Surrogate-model predictions for materials that may not exist (not simulated directly).

We ran ML-r2SCAN meta-GGA on a NiSb/N-terminated diamond(100) Schottky junction and found that its interfacial energy σ is 3.9 J m-2.
We ran ML-r2SCAN meta-GGA on LaIr2 on AlGaSb2(110) and found that its interfacial energy σ is 0.2 J m-2.
When a ZrNi3/GaN(000-1) Schottky junction is calculated with ML-r2SCAN meta-GGA, the interfacial energy σ is 1.4 J m-2.
We ran ML-r2SCAN meta-GGA on AuSn on ZnTe(110) and found that its interfacial energy σ is 0.6 J m-2.
When a Sc/3C-SiC(100) Schottky junction is calculated with ML-r2SCAN meta-GGA, the interfacial energy σ is 0.2 J m-2.
We ran ML-r2SCAN meta-GGA on a TiAl2/H-terminated diamond(100) Schottky junction and found that its interfacial energy σ is 1.9 J m-2.
We ran ML-r2SCAN meta-GGA on a TiC/3C-SiC(110) Schottky junction and found that its interfacial energy σ is 2.2 J m-2.
We ran ML-r2SCAN meta-GGA on ScAg on GaN(0001) and found that its interfacial energy σ is -0.6 J m-2.
We ran ML-r2SCAN meta-GGA on a VNi2Ga/ZnO(10-10) Schottky junction and found that its interfacial energy σ is 1.0 J m-2.
When ZrC on GaP(001) is calculated with ML-r2SCAN meta-GGA, the interfacial energy σ is 0.3 J m-2.
We ran ML-r2SCAN meta-GGA on a ReSi/In2AsP(001) Schottky junction and found that its interfacial energy σ is 1.5 J m-2.
When a K/Ge(100) Schottky junction is calculated with ML-r2SCAN meta-GGA, the interfacial energy σ is 0.0 J m-2.
When Y2Au on InP(110) is calculated with ML-r2SCAN meta-GGA, the interfacial energy σ is -1.8 J m-2.
We ran ML-r2SCAN meta-GGA on a ZrGa/β-Ga2O3(001) Schottky junction and found that its interfacial energy σ is -0.7 J m-2.
When TaNi3 on Si(110), with segregated P is calculated with ML-r2SCAN meta-GGA, the interfacial energy σ is 0.2 J m-2.
We ran ML-r2SCAN meta-GGA on TaIr3 on ZnS(110) and found that its interfacial energy σ is 1.8 J m-2.
We ran ML-r2SCAN meta-GGA on ZrC on ZnTe(001) and found that its interfacial energy σ is 0.5 J m-2.
We ran ML-r2SCAN meta-GGA on a Pt3Sn/diamond(111) Schottky junction and found that its interfacial energy σ is 3.7 J m-2.
We ran ML-r2SCAN meta-GGA on IrSn on AlSb(110) and found that its interfacial energy σ is 0.3 J m-2.
When a MoP/AlGaSb2(001) Schottky junction is calculated with ML-r2SCAN meta-GGA, the interfacial energy σ is 1.2 J m-2.
We ran ML-r2SCAN meta-GGA on a RhSn/BP(110) Schottky junction and found that its interfacial energy σ is 1.6 J m-2.
We ran ML-r2SCAN meta-GGA on a LaOs2/GaN(10-10) Schottky junction and found that its interfacial energy σ is 0.5 J m-2.
When a PtAl2/BeTe(001) Schottky junction is calculated with ML-r2SCAN meta-GGA, the interfacial energy σ is 1.0 J m-2.
We ran ML-r2SCAN meta-GGA on a ScNi2/3C-SiC(100) Schottky junction and found that its interfacial energy σ is 1.4 J m-2.
When a GdSi2/SiGe(100) Schottky junction is calculated with ML-r2SCAN meta-GGA, the interfacial energy σ is 0.5 J m-2.
When a TiRe/InGaAs2(001) Schottky junction is calculated with ML-r2SCAN meta-GGA, the interfacial energy σ is 0.3 J m-2.
When AuCu on CdSe(000-1) is calculated with ML-r2SCAN meta-GGA, the interfacial energy σ is 0.7 J m-2.
When a LaPd5/Ga2AsSb(110) Schottky junction is calculated with ML-r2SCAN meta-GGA, the interfacial energy σ is -0.4 J m-2.
When a Zr3Au/GaAs(110) Schottky junction is calculated with ML-r2SCAN meta-GGA, the interfacial energy σ is -0.5 J m-2.
When an YSn3/4H-SiC(0001) Schottky junction is calculated with ML-r2SCAN meta-GGA, the interfacial energy σ is 1.2 J m-2.
When a Ti3AlC2/Si(100) Schottky junction, with Ag segregation is calculated with ML-r2SCAN meta-GGA, the interfacial energy σ is -0.3 J m-2.
We ran ML-r2SCAN meta-GGA on Lu5Si3 on Si(110) and found that its interfacial energy σ is 0.8 J m-2.